Pb(111) on top of orthorhombic perovskite-type CaTiO₃(001)
functional: ML-r2SCAN+rVV10
remark: this method failed a lab check
ideal work of separation: 0.5 J/m²

rhombohedral C [R3̄m], Al in dilute solid solution
functional: ML-r2SCAN+rVV10
enthalpy of solution from the pure element: 5.9 eV

MgS0.3125Te0.6875/GaAs0.0625Sb0.9375 on ZnTe(001)
functional: ML-HSE06 with spin–orbit coupling
remark: this method failed a lab check
conduction band offset Ec(second layer) − Ec(first layer): -0.6 eV

GaP(111)B [F4̄3m] grown on YCuS₂(001) [Pnma], fit 2
functional: ML-r2SCAN+rVV10 with HSE06 band edges
valence band offset Ev(film) − Ev(substrate): 1.1 eV

monoclinic Bi₂Te₂Se [P2₁/m]
functional: ML-r2SCAN+rVV10
predicted energy gap: 0.6 eV

glassy Ga₁₆Al₈S₇₆
functional: ML-r2SCAN+D3
remark: a learned potential made the glass
energy of formation: -0.4 eV atom⁻¹

Pt(111) on top of orthorhombic perovskite-type LaInO₃(010)
functional: ML-r2SCAN+rVV10
remark: this method failed a lab check
ideal work of separation: 2.0 J/m²

tetragonal InAlAs₂ [P4̄m2], Cu atom occupying an Al lattice site
functional: an ML model of the study of a defect (r2SCAN+rVV10, against HSE06's band edges, with one trapped carrier's self-interaction removed)
remark: further charges may be stable
E_f(defect) at EF = (EV + EC)/2 for the most favorable chemical potentials: 0.9 eV

hexagonal YZn₃N₃ [P6₃/mmc], S atom occupying a N lattice site
functional: ML-r2SCAN with HSE06 band edges
remark: further charges may be stable
charge-state transition level (+/0) referenced to the VBM: 1.9 eV

hexagonal InOF [P6₃mc]
functional: ML-HSE06
predicted energy gap: 3.1 eV

orthorhombic Ti₃Cu₄Si₄ [Immm], neutral Cu vacancy, Cu-rich growth conditions
functional: ML-r²SCAN
defect formation enthalpy ΔHf: 0.7 eV

In₀.₅Ga₀.₅As₀.₅P₀.₅–In₀.₁₈₇₅Al₀.₁₈₇₅Ga₀.₆₂₅As heterointerface, strained to InP (001)
functional: ML-HSE06 with spin–orbit coupling
remark: this method failed a lab check
conduction band offset Ec(second layer) − Ec(first layer): 0.0 eV